Values estimated by a neural network for possibly hypothetical materials:

ML-r2SCAN run on amorphous In50La41Sn9 oxide (remark: a learned potential made the glass) finished: εs = 19.5
ML-r2SCAN run on amorphous 26.9Al₂O₃·50.7HfO₂·22.4La₂O₃ (remark: a learned potential made the glass) finished: εs = 17.4
ML-r2SCAN run on amorphous 29.9La₂O₃·48.1HfO₂·11.7TeO₂·10.4PbO (remark: a learned potential made the glass) finished: εs = 21.6
ML-r2SCAN run on a-Ti₂₅Ta₁₃Ga₁₂Sb₅₀ (remark: a learned potential made the glass) finished: εs = 21.8
ML-r2SCAN run on a-Ga₁₈Ge₂₀As₁₉Se₄₃ (remark: a learned potential made the glass) finished: εs = 15.2
ML-r2SCAN run on amorphous 80.2ZnO·16.3In₂O₃·3.5SnO₂ (remark: a learned potential made the glass) finished: εs = 13.8
ML-r2SCAN run on amorphous Al31.3Hf11.6O30.8N26.3 (remark: a learned potential made the glass) finished: εs = 13.2
ML-r2SCAN run on amorphous 42.9Ta₂O₅·57.1MgO (remark: a learned potential made the glass) finished: εs = 15.9